{"formula": "a-Y0.7La0.3O0.91N0.39/GaP", "xc": "ML-r²SCAN with hybrid band edges", "remark": "a learned potential made the glass; this method failed a lab check", "CBO (Y0.7La0.3O0.91N0.39 relative to GaP) [eV]": 0.52}
{"formula": "a-Sc0.8Zr0.2O1.6/Si", "xc": "ML-r²SCAN with hybrid band edges", "remark": "a learned potential made the glass; this method failed a lab check", "CBO (Sc0.8Zr0.2O1.6 relative to Si) [eV]": 1.47}
{"formula": "a-Nd2O3/AlGaAs2", "xc": "ML-r²SCAN with hybrid band edges", "remark": "a learned potential made the glass; this method failed a lab check; 4f levels left out", "CBO (Nd2O3 relative to AlGaAs2) [eV]": 1.02}
{"formula": "a-GaO1.29N0.14/4H-SiC", "xc": "ML-r²SCAN with hybrid band edges", "remark": "a learned potential made the glass; this method failed a lab check", "CBO (Ga1O1.29N0.14 relative to 4H-SiC) [eV]": -1.13}
{"formula": "a-Be0.9La0.1O1.05/single-layer WSe2", "xc": "ML-r²SCAN with hybrid band edges", "remark": "a learned potential made the glass; this method failed a lab check", "CBO (Be0.9La0.1O1.05 relative to WSe2) [eV]": 3.07}
{"formula": "a-Sc0.8Sr0.2O1.2N0.13/SiGe3", "xc": "ML-r²SCAN with hybrid band edges", "remark": "a learned potential made the glass; this method failed a lab check", "CBO (Sc0.8Sr0.2O1.2N0.13 relative to SiGe3) [eV]": 2.18}
{"formula": "a-Sc0.6Tm0.4O1.5/single-layer WSe2", "xc": "ML-r²SCAN with hybrid band edges", "remark": "a learned potential made the glass; this method failed a lab check; 4f levels left out", "CBO (Sc0.6Tm0.4O1.5 relative to WSe2) [eV]": 2.37}
{"formula": "a-Hf0.6Tm0.4O1.8/Si", "xc": "ML-r²SCAN with hybrid band edges", "remark": "a learned potential made the glass; this method failed a lab check; 4f levels left out", "CBO (Hf0.6Tm0.4O1.8 relative to Si) [eV]": 1.65}
{"formula": "a-Ga0.5Si0.5O1.07N0.46/GaN", "xc": "ML-r²SCAN with hybrid band edges", "remark": "a learned potential made the glass; this method failed a lab check", "CBO (Ga0.5Si0.5O1.07N0.46 relative to GaN) [eV]": 1.72}
{"formula": "amorphous Y0.9Si0.1O1.55 on monolayer WSe2", "xc": "ML-r²SCAN with hybrid band edges", "remark": "a learned potential made the glass; this method failed a lab check", "CBO (Y0.9Si0.1O1.55 relative to WSe2) [eV]": 2.75}
{"formula": "amorphous Ga0.6La0.4O1.5 on GaN", "xc": "ML-r²SCAN with hybrid band edges", "remark": "a learned potential made the glass; this method failed a lab check", "CBO (Ga0.6La0.4O1.5 relative to GaN) [eV]": 1.14}
{"formula": "a-Sc0.9Lu0.1O1.45/Si", "xc": "ML-r²SCAN with hybrid band edges", "remark": "a learned potential made the glass; this method failed a lab check", "CBO (Sc0.9Lu0.1O1.45 relative to Si) [eV]": 1.60}
{"formula": "a-GaDyO3/single-layer WS2", "xc": "ML-r²SCAN with hybrid band edges", "remark": "a learned potential made the glass; this method failed a lab check; 4f levels left out", "CBO (GaDyO3 relative to WS2) [eV]": 1.70}
{"formula": "a-Sc0.5Si0.5O1.5N0.17/4H-SiC", "xc": "ML-r²SCAN with hybrid band edges", "remark": "a learned potential made the glass; this method failed a lab check", "CBO (Sc0.5Si0.5O1.5N0.17 relative to 4H-SiC) [eV]": 1.65}
{"formula": "amorphous La0.6Ta0.4O1.9 on SiGe3", "xc": "ML-r²SCAN with hybrid band edges", "remark": "a learned potential made the glass; this method failed a lab check", "CBO (La0.6Ta0.4O1.9 relative to SiGe3) [eV]": 2.35}
{"formula": "a-Al0.8Ge0.2O1.6/Si", "xc": "ML-r²SCAN with hybrid band edges", "remark": "a learned potential made the glass; this method failed a lab check", "CBO (Al0.8Ge0.2O1.6 relative to Si) [eV]": 1.15}
{"formula": "a-Ge0.7Er0.3O1.85/single-layer WSe2", "xc": "ML-r²SCAN with hybrid band edges", "remark": "a learned potential made the glass; this method failed a lab check; 4f levels left out", "CBO (Ge0.7Er0.3O1.85 relative to WSe2) [eV]": 0.28}
{"formula": "a-Si0.6Sr0.4O1.6/single-layer MoS2", "xc": "ML-r²SCAN with hybrid band edges", "remark": "a learned potential made the glass; this method failed a lab check", "CBO (Si0.6Sr0.4O1.6 relative to MoS2) [eV]": 3.33}
{"formula": "a-Hf0.9Tb0.1O1.95/InP", "xc": "ML-r²SCAN with hybrid band edges", "remark": "a learned potential made the glass; this method failed a lab check; 4f levels left out", "CBO (Hf0.9Tb0.1O1.95 relative to InP) [eV]": 2.64}
{"formula": "a-Hf2Sc2O7/Ge", "xc": "ML-r²SCAN with hybrid band edges", "remark": "a learned potential made the glass; this method failed a lab check", "CBO (Hf2Sc2O7 relative to Ge) [eV]": 2.72}
{"formula": "a-Hf0.8Y0.2O1.9/Ge", "xc": "ML-r²SCAN with hybrid band edges", "remark": "a learned potential made the glass; this method failed a lab check", "CBO (Hf0.8Y0.2O1.9 relative to Ge) [eV]": 2.72}
{"formula": "a-La2Ca2O5/GaN", "xc": "ML-r²SCAN with hybrid band edges", "remark": "a learned potential made the glass; this method failed a lab check", "CBO (La2Ca2O5 relative to GaN) [eV]": 1.41}
{"formula": "amorphous Ti0.8Sc0.2O1.9 on GaN", "xc": "ML-r²SCAN with hybrid band edges", "remark": "a learned potential made the glass; this method failed a lab check", "CBO (Ti0.8Sc0.2O1.9 relative to GaN) [eV]": 0.74}
{"formula": "amorphous Ho2O3 on GaAs", "xc": "ML-r²SCAN with hybrid band edges", "remark": "a learned potential made the glass; this method failed a lab check; 4f levels left out", "CBO (Ho2O3 relative to GaAs) [eV]": 1.68}